Estimates for ideal, clean interfaces

## orthorhombic NiSi (001)/cubic Rb$_2$O (100) interface
ML-r²SCAN+rVV10 results
remark: this method failed a lab check: work of separation
work of separation (WoS): 0.66 J m⁻²

## orthorhombic ScSi (010)/rhombohedral RbYS$_2$ (10$\bar{1}$4) interface
ML-r²SCAN+rVV10 results
remark: this method failed a lab check: work of separation
work of separation (WoS): 0.99 J m⁻²

## cubic FeNi$_3$ (111)/trigonal Te (10$\bar{1}$0) interface
ML-r²SCAN+rVV10 results
remark: this method failed a lab check: work of separation
work of separation (WoS): 2.09 J m⁻²

## Fm-3m HgPo(110) on R-3m CdCN2(01-12)
ML-r²SCAN+rVV10 results
remark: this method failed a lab check: work of separation
work of separation (WoS): 0.49 J m⁻²

## cubic FeNi$_3$ (100)/tetragonal MnF$_2$ (100) interface
ML-r²SCAN+rVV10 results
remark: this method failed a lab check: work of separation
work of separation (WoS): 1.08 J m⁻²

## P-62m TaN(10-10) on Fm-3m Ba2MgWO6(111)
ML-r²SCAN+rVV10 results
remark: this method failed a lab check: work of separation
work of separation (WoS): 3.18 J m⁻²

## fcc Rh (111)/cubic YPo (100) interface
ML-r²SCAN+rVV10 results
work of separation (WoS): 2.69 J m⁻²

## tetragonal Nb$_4$N$_5$ (001)/monoclinic HfZrO$_4$ (001) [ferroelectric hafnia (100)] interface
ML-r²SCAN+rVV10 results
remark: this method failed a lab check: work of separation
work of separation (WoS): 2.22 J m⁻²

## monoclinic Nb$_2$Se$_3$ (10$\bar{1}$)/monoclinic Ga$_2$Se$_3$ (010) interface
ML-r²SCAN+rVV10 results
remark: this method failed a lab check: work of separation
work of separation (WoS): 0.3 J m⁻²

## cubic InP (110)/tetragonal Bi$_2$O$_2$Te (112) interface
ML-r²SCAN+rVV10 results
work of separation (WoS): 0.71 J m⁻²

## Fd-3m Ge(111) on Pm-3m TlBr(110)
ML-r²SCAN+rVV10 results
work of separation (WoS): 0.68 J m⁻²

## tetragonal SrMoO$_4$ (001)/ferroelectric orthorhombic HfO$_2$ (100) interface
ML-r²SCAN+rVV10 results
work of separation (WoS): 1.49 J m⁻²

## Im-3m Fe(110) on P-3m1 BaMg2P2(10-11)
ML-r²SCAN+rVV10 results
remark: this method failed a lab check: work of separation
work of separation (WoS): 1.57 J m⁻²

## fcc Rh (111)/cubic ZrB$_{12}$ (111) interface
ML-r²SCAN+rVV10 results
work of separation (WoS): 5.73 J m⁻²

## hexagonal MnSb (10$\bar{1}$0)/tetragonal LaCuOSe (100) interface
ML-r²SCAN+rVV10 results
remark: this method failed a lab check: work of separation
work of separation (WoS): 0.64 J m⁻²

## Pm-3m HoHg(100) on Pm-3m ZrRh3(100)
ML-r²SCAN+rVV10 results
work of separation (WoS): 4.2 J m⁻²

## cubic ZnS (110)/orthorhombic InGaN$_2$ (100) [wurtzite (11-20)] interface
ML-r²SCAN+rVV10 results
work of separation (WoS): 0.95 J m⁻²

## cubic LiZn (100)/γ′-Cu$_3$Al (021) interface
ML-r²SCAN+rVV10 results
work of separation (WoS): 2.18 J m⁻²

## cubic TiC (100)/trigonal Se (10$\bar{1}$0) interface
ML-r²SCAN+rVV10 results
remark: this method failed a lab check: work of separation
work of separation (WoS): 0.87 J m⁻²

## orthorhombic Ru$_2$Si (010)/tetragonal GeO$_2$ (110) interface
ML-r²SCAN+rVV10 results
remark: this method failed a lab check: work of separation
work of separation (WoS): 1.43 J m⁻²

## bcc Mo (111)/perovskite KMgH$_3$ (110) interface
ML-r²SCAN+rVV10 results
remark: this method failed a lab check: work of separation
work of separation (WoS): 1.81 J m⁻²

## Im-3m W(110) on Pnma Bi2S3(100)
ML-r²SCAN+rVV10 results
remark: this method failed a lab check: work of separation
work of separation (WoS): 2.29 J m⁻²

## cubic Nb$_3$Ge (110)/B2 TiTc (110) interface
ML-r²SCAN+rVV10 results
work of separation (WoS): 4.87 J m⁻²

## tetragonal CoPt (001)/hexagonal NiAs (10$\bar{1}$1) interface
ML-r²SCAN+rVV10 results
work of separation (WoS): 4.26 J m⁻²